Estimated by a model fitted to DFT

| Formula | Space group | System | Method | Migration barrier [eV] |
|---|---|---|---|---|
| 4H-SiC | - | Vac_{Si}-mediated Cr_{Si} diffusion, 2+ charge state | ML-predicted r2SCAN | 5.55 |
| β-Si3N4 | - | Ga_{i} diffusion, 3+ charge state | surrogate r2SCAN | 0.14 |
| monoclinic HfO2 | - | Ti_{i} diffusion, neutral charge state | surrogate HSE06 | 2.7 |
| corundum Al2O3 | - | Sc_{i} diffusion, 3+ charge state | ML-predicted r2SCAN | 3.6 |
| wurtzite GaN | - | Vac_{N}-mediated I_{N} diffusion, 1- charge state | surrogate r2SCAN | 4.43 |
| wurtzite BeO | - | Sb_{i} diffusion, 1- charge state | estimated r2SCAN | 1.45 |
| ZnO | P63mc | Si migration by the vacancy mechanism, wurtzite, on Zn's site, paired with a vacancy of Zn, charge -2 | surrogate HSE06 | 1.95 |
| monoclinic ZrO2 | - | Cr_{i} diffusion, 2+ charge state | surrogate HSE06 | 2.58 |